Q: What does ML-r2SCAN+U give for Tl3Fe2F9 (P63/mmc, no. 194) (T = 300 K)?
A: The four-phonon share of heat-carrying phonon scattering in per cent is 24.

Task: estimate the ML-r2SCAN+U+rVV10 shifted to the HSE06 gap result for Fe2AlF8 (P-1, no. 2).
Answer: predicted excess of the optical onset over the energy gap 0.17 eV

Task: estimate the ML-DFT-r2SCAN result for Mn3Zn18Ag5Rh10 (Pnma).
Answer: Re(ε) at 633 nm -4

Q: What does ML-DFT-r2SCAN give for CaFe4P3 (P4/mmm, no. 123)?
A: The bulk modulus (K) is 64 GPa.